Estimates for ideal, clean interfaces

formula & method & remark & W_sep [J m-2] \\
\hline
Co2FeAl(111) [Fm-3m] on top of YTaO4(010) [P2/c] & estimated r²SCAN+rVV10 & this method failed a lab check: work of separation & 1.36 \\
Ag(100) [Fm-3m] on top of IrSi(101) [Pnma] & estimated r²SCAN+rVV10 & - & 2.38 \\